# Values estimated by a neural network for real and hypothetical materials

formula & functional & remark & unrelaxed W_sep [J/m²] \\
\hline
crystalline CdTi on amorphous ZrO2 with 2 O/nm² between them & ML-r2SCAN & a learned potential made the glass & 3.60 \\
Ag3Hf deposited on a-SiO2 & ML-r2SCAN & a learned potential made the glass & 0.39 \\
crystalline Mo3HfN4 deposited on a-HfSiO4 & ML-r2SCAN & a learned potential made the glass & 1.41 \\
Si3Ir on amorphous SiO2 & ML-r2SCAN & a learned potential made the glass & 0.77 \\
Co3Os on amorphous Al2O3 & ML-r2SCAN & a learned potential made the glass & 1.72 \\
crystalline Y on amorphous HfSiO4 & ML-r2SCAN & a learned potential made the glass & 3.64 \\
crystalline Ti3HfN4 deposited on a-ZrO2 & ML-r2SCAN & a learned potential made the glass & 2.23 \\
TiZr deposited on a-HfO2 & ML-r2SCAN & a learned potential made the glass & 4.02 \\